Estimated by a model fitted to DFT

Formula; Space group; System; Method; Remark; Result
rhombohedral LaAlO3; -; single Cl interstitial immediately neighbouring Al at an interstitial site; ML-predicted HSE06; shallow levels aren't counted; +2/0 thermodynamic level (from VBM) 4.62 eV
BN; F-43m; migration of interstitial Co, zinc-blende, charge 0; surrogate HSE06; -; diffusion barrier 0.77 eV
zinc-blende GaP; -; Se_P-K_i complex; ML-predicted HSE06; -; binding energy for all-neutral constituents -0.13 eV
GeO2; -; diffusing N interstitials with charge 0, α-quartz; ML-predicted r2SCAN; -; migration barrier 1.32 eV
zinc-blende SiGe; -; Sb_Si-N_i complex, an ordered alloy; estimated HSE06; shallow levels aren't counted; transition level above valence band (+1/0) 0.15 eV
anatase TiO2; I41/amd; complex of substitutional Ga on the O site and one Zn atom in place of a host Ti atom at nearest-neighbour separation; ML-predicted HSE06; shallow levels aren't counted; -2/-3 ionization level above the VBM 3.36 eV
ZrO2; P21/c; 0 state of S on interstitial sites, monoclinic; ML-predicted r2SCAN; -; long-range migration barrier 1.84 eV
MgO; Fm-3m; +1 state of As on the O site paired with a O vacancy, rock-salt; ML-predicted r2SCAN; -; activation energy for migration 3.18 eV
θ-Al2O3; -; nearest-neighbour configuration of a single Ca atom replacing Al and the Ga-on-Al substitution; ML-predicted HSE06; shallow levels aren't counted; transition level for +1/0 relative to the VBM 0.42 eV
diamond cubic Si; Fd-3m; Pd on Si's site next to S on Si's site; ML-HSE06; -; binding energy (positive if they attract) (Fermi level at the valence band's top) 0.83 eV
wurtzite AlN; -; O on N's site next to Zr on Al's site; surrogate HSE06; -; association energy for O_N(+1) + Zr_Al(0) → O_N–Zr_Al(+1) 0.37 eV
HfZrO4; Pc; Ba at a site normally held by Zr paired with a single Sr atom replacing Hf at nearest-neighbour distance, an ordered alloy; surrogate HSE06; shallow levels aren't counted; ε(-2/-4) referenced to the valence band edge 1.95 eV
orthorhombic Si2N2O; -; P on the Si sublattice and S on the O sublattice side by side; ML-predicted HSE06; -; pair binding energy for a Fermi level at mid-gap 0.5 eV
wurtzite ZnO; -; Al on Zn's site next to interstitial Zn; ML-estimated HSE06; -; binding energy with the Fermi level at the conduction band's bottom -0.68 eV
zinc-blende GaAs; -; I_As-V_Ga pair; estimated HSE06; -; binding energy (positive if they attract) (I_As(+2) + v_Ga(-1) → I_As–v_Ga(+1)) 1.66 eV
zinc-blende AlAs; -; +1 state of Zr_i; estimated r2SCAN; -; migration barrier 2.2 eV
α-quartz SiO2; -; N in place of one O atom next to a Cu_i interstitial; ML-estimated HSE06; shallow levels aren't counted; +1/0 ionization level above the VBM 3.06 eV
3C-SiC; F-43m; Cu interstitial beside B replacing a Si atom; ML-predicted HSE06; -; pair binding energy at total charge 0 1.52 eV
monoclinic HfO2; -; Sc_Hf-Ta_Hf complex; surrogate HSE06; -; binding energy evaluated at the host's own trapped hole's level -0.09 eV
diamond; -; 1NN complex of the P-on-C substitution with the Cl interstitial; ML-predicted HSE06; shallow levels aren't counted; transition level above valence band (+1/0) 2.95 eV
α-GaN; -; interstitial Be atom directly beside F on the N sublattice; estimated HSE06; -; binding energy (positive if they attract) (F_N(+2) + Be_i(+2) → F_N–Be_i(+4)) -1.8 eV
germanium; -; substitutional Ti on the Ge site as a nearest neighbour of Bi at a site normally held by Ge; ML-predicted HSE06; -; complex binding energy, Bi_Ge(+1) + Ti_Ge(0) → Bi_Ge–Ti_Ge(+1) 0.14 eV
BAs; F-43m; Au migration by the interstitial mechanism, zinc-blende, charge +1; ML-predicted HSE06; -; migration barrier 1.21 eV
InGaZnO4; P2/m; F_O substitutional defect and the Ag-on-In substitution side by side, an ordered alloy; ML-estimated HSE06; -; binding energy (positive if they attract) (Fermi level at the conduction band's bottom) 1.14 eV